# ML estimates for real and hypothetical materials (not simulated directly)

With ML-r²SCAN, we obtain for K₃BO₃ (Pbam) a density of 2.50 g/cm³. With ML-r²SCAN, we obtain for Ba₅NiPtAu₂ (C2/m) a density of 6.53 g/cm³. With ML-r²SCAN, we obtain for Pd₉InAl₂ (P4/mmm) a density of 10.5 g/cm³. With ML-r²SCAN+rVV10, we obtain for Tb₇RhI₁₂ (R3̄) a density of 6.17 g/cm³. With ML-HSE06, we obtain for AgCdAlSe₃ (Cm) a density of 5.06 g/cm³. Calculations on Pt₂Ge₃ (Pnma) with ML-r²SCAN yield a density of 11.6 g/cm³. Calculations on ZrNb₂AlCr₂ (Cm) with ML-PBEsol yield a density of 7.23 g/cm³. Calculations on Ca₄ScSn₅ (R3) with ML-r²SCAN yield a density of 4.64 g/cm³.